Machine-learning estimates for possibly hypothetical materials (not calculations):

[ML-r2SCAN+SOC] Na2RbBN2 (I4/mmm, no. 139): spin-splitting energy ΔE (CB) = 0.0 meV
[ML-r2SCAN+SOC] ZnGeO2 (P3m1, no. 156): spin-splitting energy ΔE (CB) = 0.3 meV
[ML-r2SCAN+SOC] Nb2CaSrO7 (Immm, no. 71): spin-splitting energy ΔE (CB) = 0.0 meV
[ML-r2SCAN+SOC] Ca5Sb2O2 (P4/mmm): spin-splitting energy ΔE (CB) = 0.0 meV
[ML-r2SCAN+SOC] YNaRb2Cl6 (Fm-3m, no. 225): spin-splitting energy ΔE (CB) = 0.0 meV
[ML-r2SCAN+SOC] Mg4La6O12Se (I-43m): spin-splitting energy ΔE (CB) = 0.0 meV
[ML-r2SCAN+SOC] ScRbCs2Cl6 (Imm2, no. 44): spin-splitting energy ΔE (CB) = 0.1 meV
[ML-r2SCAN+SOC] AuBa2As (R-3m, no. 166): spin-splitting energy ΔE (CB) = 0.0 meV
[ML-r2SCAN+SOC] AlBe2PN4 (P4/m, no. 83): spin-splitting energy ΔE (CB) = 0.0 meV
[ML-r2SCAN+SOC] LaZnInS3 (C2/m): spin-splitting energy ΔE (CB) = 0.0 meV
[ML-r2SCAN+SOC] ScMgCsSe3 (Cmcm, no. 63): spin-splitting energy ΔE (CB) = 0.0 meV
[ML-r2SCAN+SOC] CaZn2F6 (Pbcn): spin-splitting energy ΔE (CB) = 0.0 meV
[ML-r2SCAN+SOC] sodium arsenide (P63/mmc, no. 194): spin-splitting energy ΔE (CB) = 0.0 meV
[ML-r2SCAN+SOC] C8H9NO2S (P-1, no. 2): spin-splitting energy ΔE (CB) = 0.0 meV
[ML-r2SCAN+SOC] Sb6Te2Se4O3 (P1, no. 1): spin-splitting energy ΔE (CB) = 24.5 meV
[ML-r2SCAN+SOC] C13H8ClCuN5O (P21/m, no. 11): spin-splitting energy ΔE (CB) = 0.0 meV
[ML-r2SCAN+SOC] PtSrF6 (R-3, no. 148): spin-splitting energy ΔE (CB) = 0.0 meV
[ML-r2SCAN+SOC] AgCs5SbF11 (R-3m, no. 166): spin-splitting energy ΔE (CB) = 0.0 meV
[ML-r2SCAN+SOC] RhCuSe2 (R-3m, no. 166): spin-splitting energy ΔE (CB) = 0.0 meV
[ML-r2SCAN+SOC] Te10H9ClO3 (P21/m): spin-splitting energy ΔE (CB) = 0.0 meV
[ML-r2SCAN+SOC] copper(II) hexafluorosilicate (Fm-3m, no. 225): spin-splitting energy ΔE (CB) = 0.0 meV
[ML-r2SCAN+SOC] AlNi3BiO6 (R3m, no. 160): spin-splitting energy ΔE (CB) = 5.8 meV
[ML-r2SCAN+SOC] Rb2ZnCdF6 (Fm-3m, no. 225): spin-splitting energy ΔE (CB) = 0.0 meV
[ML-r2SCAN+SOC] Cs10K5As6AuO17 (P-31c, no. 163): spin-splitting energy ΔE (CB) = 0.0 meV